A fitted model's guesses for known or invented materials:

formula  symmetry  case  method  result
BiSbBr6  C2  -  ML-r²SCAN shifted to the HSE06 gap with spin–orbit coupling  estimated onset above band gap 0.119 eV
La4SbTe7  P-4m2, #115  -  ML-r²SCAN+rVV10  volume 31.6 Å³/atom
Sc3Cu2Pt  P4/mmm, #123  -  ML-r2SCAN meta-GGA  lowest plasmon 12.8 eV
Mg3CdGa2Se7  Cm  -  ML-r²SCAN+rVV10 and r²SCAN  largest clamped film e31f 0.261 C/m²
cubic Mg2Si(110)/trigonal Sm2O2S(0001) junction, fit 2  -  -  ML-r²SCAN+rVV10  interface dipole 1.15 eV
Ba2La3Ag3Ge3N  Amm2, #38  -  ML-r2SCAN meta-GGA  reflectance (650 nm) 42.0 %
KAgCdTe2  I-4m2, #119  -  ML-r²SCAN+rVV10 shifted to the HSE06 gap  efficiency of an ideal solar cell 0.5 μm thick by direct absorption 26.1 %
Sb3AsTe6  R3m  at 300 K  ML-r2SCAN meta-GGA  median free path (heat carriers) 11.8 nm